At the ML-r2SCAN level, tetragonal La9Al9Sn8Bi5Rh2 (space group P4mm, No. 99) shows a volume per atom of 26.5 Å3/atom.
At the ML-r2SCAN+rVV10 level, rhombohedral ordered Ba0.5Sr0.5S (space group R-3m, No. 166) (T = 300 K) shows a heat capacity at constant volume (C_v) of 1.32 MJ/(m³ K).
According to ML-r2SCAN, tetragonal ZrCuSi2 (space group P4/nmm, No. 129) has a lowest plasma frequency ω_p of 3.43 eV.
At the ML-r2SCAN level, orthorhombic hafnium digermanide (space group Cmcm, No. 63) shows a phonon free energy at 298 K of -25 meV atom⁻¹.
At the ML-r2SCAN level, orthorhombic V20Sn12Se3S (space group Pmn21, No. 31) shows a reflectivity for light of wavelength 650 nm of 50.5 %.
At the ML-r2SCAN level, Ba2Pd3AuSb4 (space group P-4m2) shows an elastic constant C33 of 115 GPa.
At the ML-r2SCAN+rVV10 level, orthorhombic K2TeW (space group Pbcm, No. 57) shows an ε_2 at 2 eV excluding the intraband (Drude) term of 3.88.
According to ML-r2SCAN+rVV10 and r2SCAN, rhombohedral strontium bromide (space group R-3m, No. 166) has a largest ω_LO among the polar modes of 190 cm⁻¹.
According to ML-r2SCAN+rVV10 shifted to the HSE06 gap, monoclinic Cs15K3RbH19 (space group C2, No. 5) has a n(0) of 1.68.
At the ML-r2SCAN level, orthorhombic Ta6Ti8SiB2 (space group Pmmm, No. 47) shows a modulus of elasticity in tension of 196 GPa.
At the ML-HSE06 level, tetragonal AgHg2GaTe4 (space group I-42m, No. 121) shows a volume per atom of 33.3 Å3/atom.
At the ML-r2SCANh level, trigonal BaGeMnO6 (space group P312, No. 149) shows an estimated minimum direct band gap of 2.31 eV.